# ML estimates (not calculations)

Calculations on hexagonal AuSn(0001)/tetragonal BaTe₃(100) with ML-r2SCAN+rVV10 with HSE06 band edges (remark: this method failed a lab check) yield an electron barrier of 0.60 eV.

With ML-r2SCAN+rVV10, we obtain for NaLiHg2Al2F12 in I41/acd an energy of formation of -2.98 eV per atom.

With ML-r2SCAN+U+rVV10, we obtain for Ge₂MoF₈ in P-1 a shear modulus of 12.4 GPa.

With ML-r²SCAN, we obtain for glassy Si₀.₆Sc₀.₂₄La₀.₁₆OxNy (N/(N+O) = 0.21) (remark: a learned potential made the glass) a formation energy of -2.81 eV/atom.